Properties predicted by machine learning (not simulated directly).

[ML-r2SCAN+rVV10] amorphous Hf0.78Al0.13Zr0.09O1.43N0.34 (remark: a learned potential made the glass): volumetric mass density = 8.74 g/cc
[ML-r2SCAN+rVV10] amorphous (HfO2)0.734(Lu2O3)0.266 (remark: a learned potential made the glass): volumetric mass density = 9.40 g/cc
[ML-r2SCAN+rVV10] amorphous (B2O3)0.57(Na2O)0.43 (remark: a learned potential made the glass): volumetric mass density = 2.27 g/cc
[ML-r2SCAN+rVV10] amorphous (HfO2)0.788(P2O5)0.139(Al2O3)0.073 (remark: a learned potential made the glass): volumetric mass density = 6.89 g/cc
[ML-r2SCAN+rVV10] amorphous (Ta2O5)0.52(Li2O)0.31(La2O3)0.17 (remark: a learned potential made the glass): volumetric mass density = 6.77 g/cc
[ML-r2SCAN+rVV10] amorphous Ga32S68 (at.%) (remark: a learned potential made the glass): volumetric mass density = 3.03 g/cc
[ML-r2SCAN+rVV10] amorphous Ge18Se7O75 (at.%) (remark: a learned potential made the glass): volumetric mass density = 3.88 g/cc
[ML-r2SCAN+rVV10] amorphous HfO2–ZrO2–TiO2 (44 mol% HfO2, 38 mol% ZrO2, 18 mol% TiO2) (remark: a learned potential made the glass): volumetric mass density = 7.04 g/cc
[ML-r2SCAN] amorphous Fe63B24Ti13 (remark: a learned potential made the glass): volumetric mass density = 6.76 g/cc
[ML-r2SCAN+rVV10] amorphous Hf38Ge16Te46 (at.%) (remark: a learned potential made the glass): volumetric mass density = 8.59 g/cc
[ML-r2SCAN] amorphous Fe49Co31Hf7P13 (at.%) (remark: a learned potential made the glass): volumetric mass density = 8.50 g/cc
[ML-r2SCAN+rVV10] amorphous (Al2O3)0.562(HfO2)0.391(SiO2)0.047 (remark: a learned potential made the glass): volumetric mass density = 5.12 g/cc
[ML-r2SCAN+rVV10] amorphous Zr69Sc31 oxide (remark: a learned potential made the glass): volumetric mass density = 5.07 g/cc
[ML-r2SCAN+rVV10] amorphous (Al2O3)0.48(SiO2)0.374(La2O3)0.146 (remark: a learned potential made the glass): volumetric mass density = 3.67 g/cc
[ML-r2SCAN+rVV10] amorphous (ZnO)0.49(MgO)0.31(GeO2)0.11(SnO2)0.09 (remark: a learned potential made the glass): volumetric mass density = 4.87 g/cc
[ML-r2SCAN] amorphous Fe12Zr9Si62B17 (at.%) (remark: a learned potential made the glass): volumetric mass density = 4.61 g/cc
[ML-r2SCAN+rVV10] amorphous Sn0.59La0.41O0.36N0.96 (remark: a learned potential made the glass): volumetric mass density = 6.44 g/cc
[ML-r2SCAN+rVV10] amorphous (PbO)0.41(SiO2)0.39(ZrO2)0.16(MgO)0.04 (remark: a learned potential made the glass): volumetric mass density = 5.61 g/cc
[ML-r2SCAN] amorphous Fe76Si24 (remark: a learned potential made the glass): volumetric mass density = 6.90 g/cc
[ML-r2SCAN+rVV10] amorphous (Ta2O5)0.493(HfO2)0.373(TiO2)0.134 (remark: a learned potential made the glass): volumetric mass density = 7.73 g/cc
[ML-r2SCAN+rVV10] amorphous (Al2O3)0.266(SiO2)0.38(HfO2)0.278(ZrO2)0.076 (remark: a learned potential made the glass): volumetric mass density = 4.55 g/cc
[ML-r2SCAN+rVV10] amorphous Hf0.83Sr0.17O1.31N0.35 (remark: a learned potential made the glass): volumetric mass density = 8.72 g/cc
[ML-r2SCAN+rVV10] amorphous Fe55Y45 oxide (remark: a learned potential made the glass): volumetric mass density = 5.23 g/cc
[ML-r2SCAN+rVV10] amorphous Sb5Se63Te32 (remark: a learned potential made the glass): volumetric mass density = 4.96 g/cc
[ML-r2SCAN+rVV10] amorphous (HfO2)0.541(ZnO)0.378(La2O3)0.081 (remark: a learned potential made the glass): volumetric mass density = 7.88 g/cc
[ML-r2SCAN+rVV10] amorphous Hf89Zr11 oxynitride with 25% N (remark: a learned potential made the glass): volumetric mass density = 9.40 g/cc
[ML-r2SCAN+rVV10] amorphous Si63Y21Al16 oxynitride with 18% N (remark: a learned potential made the glass): volumetric mass density = 3.25 g/cc
[ML-r2SCAN+rVV10] amorphous (Al2O3)0.527(TiO2)0.321(SrO)0.153 (remark: a learned potential made the glass): volumetric mass density = 3.47 g/cc
[ML-r2SCAN+rVV10] amorphous Si67Al12Mg11B10 oxynitride with 61% N (remark: a learned potential made the glass): volumetric mass density = 2.82 g/cc
[ML-r2SCAN] amorphous Ca77Cu13La10 (remark: a learned potential made the glass): volumetric mass density = 2.29 g/cc
[ML-r2SCAN+rVV10] amorphous (Al2O3)0.387(TiO2)0.54(Nb2O5)0.073 (remark: a learned potential made the glass): volumetric mass density = 3.71 g/cc
[ML-r2SCAN+rVV10] amorphous Si39Te43Se18 (at.%) (remark: a learned potential made the glass): volumetric mass density = 3.95 g/cc